Machine-learning estimates, not calculations

At the ML-estimated HSE06 level, the Y-on-Hf substitution and the Cr interstitial side by side in HfO2 [Pca21] shows a binding energy (positive if they attract) (Fermi level at the conduction band's bottom) of -0.14 eV.
At the ML-HSE06 level, interstitial Cr beside substitutional As on the Zr sublattice in baddeleyite (ZrO2) shows a binding energy with pair and constituents neutral of 2.26 eV.
According to estimated r2SCAN, Cd atom at an interstitial site carrying total charge 0 in GaAs (zinc-blende) has an energy barrier for diffusion (excluding formation) of 0.83 eV.
According to surrogate HSE06, a K_Si substitution next to interstitial H in 4H-SiC [P63mc] has a binding energy (attraction positive) for K_Si(-1) + H_i(+1) → K_Si–H_i(0) of 2.46 eV.
At the surrogate HSE06 level, C on Al's site next to Zr on Al's site in wurtzite AlN (remark: shallow levels aren't counted) shows a position of the -1/-2 level above the VBM of 4.56 eV.
At the ML-HSE06 level, a manganese atom occupying a gallium site paired with a Cl_i interstitial in α-GaN shows an association energy for Mn_Ga(-1) + Cl_i(+1) → Mn_Ga–Cl_i(0) of 1.33 eV.
According to surrogate HSE06, the Ga_P-Sn_In complex in zinc-blende InP (remark: shallow levels aren't counted) has a location of ε(+2/+1) above the valence band edge of 0.14 eV.
At the ML-HSE06 level, Pd on Si's site next to Sb on Si's site in diamond cubic Si [Fd-3m] shows a binding energy (positive if they attract) (Pd_Si(-1) + Sb_Si(+1) → Pd_Si–Sb_Si(0)) of 0.56 eV.